crystal  theory  remark  result
PbTe(110)/hexagonal MoTe₂(0001)  ML-r2SCAN+rVV10 with HSE06 band edges  -  ΔE_v (PbTe relative to MoTe₂) 0.32 eV
Immm Rb2PtS2(011) on Cmc21 BaMgF4(010)  ML-r2SCAN+rVV10 with HSE06 band edges  -  ΔE_v (Rb₂PtS₂ relative to BaMgF₄) 6.08 eV
Fm-3m BaS(100) on Fd-3m Ge(110), fit 2  ML-r2SCAN+rVV10 with HSE06 band edges  -  ΔE_v (BaS relative to Ge) -2.17 eV
Cs₂GeF₆(111)/SiO₂(001) (P4₃2₁2)  ML-r2SCAN+rVV10 with HSE06 band edges  -  ΔE_v (Cs₂GeF₆ relative to SiO₂) -0.96 eV
Sr₂In₂O₅(100)/AlGaAs₂(001) [zincblende (100)]  ML-r2SCAN+rVV10 with HSE06 band edges  -  ΔE_v (Sr₂In₂O₅ relative to AlGaAs₂) -0.80 eV
I4/mmm Sr2ZnN2(001) on Cmc21 BaZnF4(010)  ML-r2SCAN+rVV10 with HSE06 band edges  -  ΔE_v (Sr₂ZnN₂ relative to BaZnF₄) 5.91 eV
Sc₂O₂S(0001)/KPrO₂(0001)  ML-r2SCAN+rVV10 with HSE06 band edges  4f levels left out  ΔE_v (Sc₂O₂S relative to KPrO₂) -2.43 eV
ZnSnF₆(011̄2)/CrCl₃(0001)  ML-r2SCAN+rVV10 with HSE06 band edges  -  ΔE_v (ZnSnF₆ relative to CrCl₃) -3.72 eV
Ga₂AsP(001) [zincblende (100)]/InAs(100)  ML-r2SCAN+rVV10 with HSE06 band edges  -  ΔE_v (Ga₂AsP relative to InAs) -0.11 eV
Hg₂GeSe₄(001)/ZnF₂(101) (I4/mmm)  ML-r2SCAN+rVV10 with HSE06 band edges  -  ΔE_v (Hg₂GeSe₄ relative to ZnF₂) 3.84 eV
PrScO₃(001)/BeTe(110)  ML-r2SCAN+rVV10 with HSE06 band edges  4f levels left out  ΔE_v (PrScO₃ relative to BeTe) -3.01 eV
HfS₂(0001)/CaO(100)  ML-r2SCAN+rVV10 with HSE06 band edges  -  ΔE_v (HfS₂ relative to CaO) -0.72 eV
P-3m1 MgO2H2(0001) on I-42d SiO2(110)  ML-r2SCAN+rVV10 with HSE06 band edges  -  ΔE_v (MgO₂H₂ relative to SiO₂) 1.50 eV
InN(112̄0)/InSe(0001) (P6̄m2)  ML-r2SCAN+rVV10 with HSE06 band edges  -  ΔE_v (InN relative to InSe) 0.17 eV
Pnma Cs2S(001) on I4/mmm Ba2SnO4(001)  ML-r2SCAN+rVV10 with HSE06 band edges  -  ΔE_v (Cs₂S relative to Ba₂SnO₄) 1.24 eV
Pca21 PtGeSe(010) on P21/m ZrS3(001)  ML-r2SCAN+rVV10 with HSE06 band edges  -  ΔE_v (PtGeSe relative to ZrS₃) 0.89 eV
GaAs(110)/CuScO₂(112̄0)  ML-r2SCAN+rVV10 with HSE06 band edges  -  ΔE_v (GaAs relative to CuScO₂) 1.22 eV
Zn₂SnO₄(011) [spinel (111)]/GaP(110), fit 2  ML-r2SCAN+rVV10 with HSE06 band edges  -  ΔE_v (Zn₂SnO₄ relative to GaP) -1.72 eV
F-43m CdTe(100) on P4/nmm BaHI(001)  ML-r2SCAN+rVV10 with HSE06 band edges  -  ΔE_v (CdTe relative to BaHI) 1.01 eV
LaInO₃(110)/cubic C(100)  ML-r2SCAN+rVV10 with HSE06 band edges  -  ΔE_v (LaInO₃ relative to C) -1.65 eV
Sr₃V₂O₈(0001)/Xe(111), fit 2  ML-r2SCAN+rVV10 with HSE06 band edges  -  ΔE_v (Sr₃V₂O₈ relative to Xe) 2.52 eV
KMgF₃(100)/MgO(100)  ML-r2SCAN+rVV10 with HSE06 band edges  -  ΔE_v (KMgF₃ relative to MgO) -3.46 eV
P42/mnm MgTa2O6(100) on F-43m GaAs(100)  ML-r2SCAN+rVV10 with HSE06 band edges  -  ΔE_v (MgTa₂O₆ relative to GaAs) -3.93 eV
BaF₂(110)/BaO(100)  ML-r2SCAN+rVV10 with HSE06 band edges  -  ΔE_v (BaF₂ relative to BaO) -4.32 eV